Estimated by a model fitted to DFT

| compound | space group | system | theory | remark | result |
|---|---|---|---|---|---|
| HfO2 | Pca21 | Mn on Hf's site next to interstitial Cu | ML-HSE06 | - | binding energy (attraction positive) for Mn_Hf(-1) + Cu_i(+1) → Mn_Hf–Cu_i(0) 1.04 eV |
| 4H-SiC | - | substitutional Mo on the Si sublattice next to a Ni_C substitution | surrogate HSE06 | shallow levels aren't counted | ε(+1/0) referenced to the valence band edge 1.35 eV |
| wurtzite GaN | P63mc | Cu_Ga substitution next to a gallium interstitial | surrogate HSE06 | - | pair binding energy for a Fermi level at the conduction band's bottom 2.68 eV |
| bixbyite In2O3 | Ia-3 | V_In vacancy beside substitutional Ca on the In sublattice | ML-HSE06 | shallow levels aren't counted | E(0/-1) − E_VBM 1.48 eV |